Estimated by a model fitted to DFT

According to surrogate HSE06, a single C atom replacing O next to one Se atom in place of a host O atom in HfZrO4 [Pc] (an ordered alloy) has a binding energy, neutral complex from neutral partners of 1.45 eV. According to ML-predicted HSE06, K on Hf's site next to Sc on Hf's site in polar orthorhombic HfO2 has a complex binding energy, K_Hf(-1) + Sc_Hf(-1) → K_Hf–Sc_Hf(-2) of 0.33 eV. At the ML-predicted r2SCAN level, mobile interstitial Ga, q = -1 in Al2O3 (θ-phase) shows a migration enthalpy of 0.53 eV. At the estimated HSE06 level, B at a Si site next to a P_O substitution in α-quartz SiO2 shows a binding energy, neutral complex from neutral partners of 3.76 eV. At the ML-HSE06 level, Mn at an interstitial site paired with Mg on the Ga sublattice at nearest-neighbour distance in wurtzite GaN (remark: shallow levels aren't counted) shows a +1/0 thermodynamic level (from VBM) of 2.21 eV. At the ML-HSE06 level, Sc occupying one Mg site and Sb occupying one Mg site on neighbouring sites in rock-salt MgO (remark: shallow levels aren't counted) shows a +2/0 thermodynamic level (from VBM) of 4.94 eV. At the ML-estimated HSE06 level, the 1NN complex of the Cl-on-S substitution with Hf on the Zn sublattice in sphalerite (ZnS) shows a binding energy of the neutral pair of 0.44 eV. According to surrogate HSE06, the S interstitial and an extra Mn atom between lattice sites side by side in 2H-MoS2 has a stabilization energy of the pair in Mn_i(0) + S_i(0) → Mn_i–S_i(0) of 1.69 eV. At the ML-predicted HSE06 level, Au on interstitial sites in the +1 charge state in GaSb (zinc-blende) shows a migration barrier of 0.32 eV. According to ML-predicted HSE06, an interstitial K atom as a nearest neighbour of Li on the B sublattice in cubic BN has a Fermi-level-dependent binding energy at mid-gap of 2.3 eV. At the estimated r2SCAN level, substitutional Ta on the Ti sublattice diffusing with a Ti vacancy carrying total charge -3 in TiO2 [P42/mnm] (rutile) shows a migration barrier of 2.45 eV. According to estimated r2SCAN, Ge atom at an interstitial site with charge +2 in wurtzite BeO has a migration energy of 1.4 eV. According to ML-estimated HSE06, As on Al's site next to Mg on Al's site in wurtzite AlN has a binding energy (positive if they attract) (Fermi level at mid-gap) of 1.16 eV. At the ML-HSE06 level, a vacancy of O next to interstitial Cu in monoclinic Ga2O3 shows a binding energy (positive if they attract) (Fermi level at mid-gap) of -0.21 eV. At the surrogate HSE06 level, C substituting for As next to a Ni atom at an interstitial site in zinc-blende GaAs shows an association energy for C_As(-1) + Ni_i(+1) → C_As–Ni_i(0) of 0.52 eV. At the estimated HSE06 level, the 1NN complex of a single B atom replacing Ca with the H interstitial in CaF2 [Fm-3m] (remark: shallow levels aren't counted) shows a +3/+2 thermodynamic level (from VBM) of 0.12 eV. At the ML-estimated HSE06 level, Mg on Ga's site next to interstitial F in zinc-blende GaP [F-43m] (remark: shallow levels aren't counted) shows a transition level above valence band (0/-2) of 0.86 eV. According to ML-predicted HSE06, the Cd_Ge-Si_O complex in alpha-quartz GeO2 [P3121] has a binding energy (positive if they attract) (Cd_Ge(-1) + Si_O(+2) → Cd_Ge–Si_O(+1)) of 5.1 eV. According to surrogate HSE06, Zn substituting for Zr in the first coordination shell of the Zn-on-Zr substitution in zircon, ZrSiO4 has a reaction energy gain for Zn_Zr(-1) + Zn_Zr(-1) → Zn_Zr–Zn_Zr(-2) of 0.6 eV. At the ML-estimated HSE06 level, Al on C's site next to Ga on C's site in C [Fd-3m] (remark: shallow levels aren't counted) shows a thermodynamic +1/0 level above the valence band of 0.74 eV. At the ML-HSE06 level, interstitial N beside I at a S site in 2H-WS2 shows a binding energy evaluated at mid-gap of 0.39 eV. At the ML-HSE06 level, the Hf_Ti-Sc_Sr pair in tetragonal SrTiO3 shows a complex binding energy for total charge +1 of -0.08 eV. According to surrogate r2SCAN, the Pd interstitial with charge +1 in YF3 [Pnma] (orthorhombic) has a migration barrier of 1.32 eV. According to estimated HSE06, a complex of substitutional F on the O site and W occupying one Hf site at nearest-neighbour separation in HfSiO4 [I41/amd] has a pair binding energy (F_O(-1) + W_Hf(-2) → F_O–W_Hf(-3)) of 0.75 eV.